Estimated by a model fitted to DFT

formula & functional & remark & interfacial work of separation [J m-2] \\
\hline
Na(110)/rock salt-structured ZrN(110) stack & ML-estimated r2SCAN+rVV10 & this method has passed no lab check, and failed one on pairs that react & 1.24 \\